Estimated by a model fitted to DFT

crystal & symmetry & case & functional & remark & result \\
\hline
monoclinic ZrO2 & P2_1/c & Ba–Ca defect pair (Ba_{Zr}–Ca_{Zr}) & ML-HSE06 hybrid DFT & shallow levels aren't counted & transition level above valence band (-2/-4) 2.27 eV \\
anatase (TiO2) & - & Mg–Na defect pair (Mg_{Ti}–Na_{i}) & ML-predicted HSE06 hybrid DFT & shallow levels aren't counted & transition level above valence band (+1/-1) 1.05 eV \\
2H-WSe2 & - & Nb–Sc defect pair (Nb_{W}–Sc_{W}) & estimated HSE06 hybrid DFT & shallow levels aren't counted & transition level above valence band (0/-1) 0.49 eV \\
hexagonal La2O3 & - & C–Cl defect pair (C_{La}–Cl_{O}) & ML-predicted HSE06 hybrid DFT & shallow levels aren't counted & transition level above valence band (-4/-5) 5.13 eV \\
zircon-type ZrSiO4 & - & Cd–Ti defect pair (Cd_{Si}–Ti_{Zr}) & ML-HSE06 hybrid DFT & shallow levels aren't counted & transition level above valence band (-1/-2) 1.79 eV \\
GaP & - & Se–C defect pair (Se_{P}–C_{i}) & estimated HSE06 hybrid DFT & shallow levels aren't counted & transition level above valence band (0/-1) 1.22 eV \\
Ge & - & Hf–In defect pair (Hf_{Ge}–In_{Ge}) & ML-estimated HSE06 hybrid DFT & shallow levels aren't counted & transition level above valence band (0/-1) 0.16 eV \\
3C-SiC & - & As–vacancy defect pair (As_{Si}–v_{C}) & ML-predicted HSE06 hybrid DFT & shallow levels aren't counted & transition level above valence band (+1/0) 1.94 eV \\
monoclinic ordered Hf0.5Zr0.5O2 & Pc & Ag–Sr defect pair (Ag_{Zr}–Sr_{Hf}), an ordered alloy & estimated HSE06 hybrid DFT & shallow levels aren't counted & transition level above valence band (-1/-3) 1.55 eV \\
GaSb & - & F–Mn defect pair (F_{Sb}–Mn_{Ga}) & surrogate HSE06 hybrid DFT & shallow levels aren't counted & transition level above valence band (0/-1) 0.52 eV \\
Si & - & Ag–Cr defect pair (Ag_{Si}–Cr_{i}) & ML-predicted HSE06 hybrid DFT & shallow levels aren't counted & transition level above valence band (+1/0) 0.41 eV \\
GaAs & - & K–N defect pair (K_{i}–N_{i}) & ML-HSE06 hybrid DFT & shallow levels aren't counted & transition level above valence band (+1/0) 0.25 eV \\
AlN & - & Mo–Y defect pair (Mo_{Al}–Y_{Al}) & ML-predicted HSE06 hybrid DFT & shallow levels aren't counted & transition level above valence band (+1/0) 3.33 eV \\
corundum (Al2O3) & - & La–Nb defect pair (La_{Al}–Nb_{Al}) & ML-HSE06 hybrid DFT & shallow levels aren't counted & transition level above valence band (+2/+1) 3.87 eV \\
fluorite CaF2 & - & Al–F defect pair (Al_{Ca}–F_{i}) & ML-predicted HSE06 hybrid DFT & shallow levels aren't counted & transition level above valence band (+1/0) 1.32 eV \\
cubic Sc2O3 & Ia-3 & As–Ca defect pair (As_{Sc}–Ca_{Sc}) & estimated HSE06 hybrid DFT & shallow levels aren't counted & transition level above valence band (+2/+1) 0.38 eV \\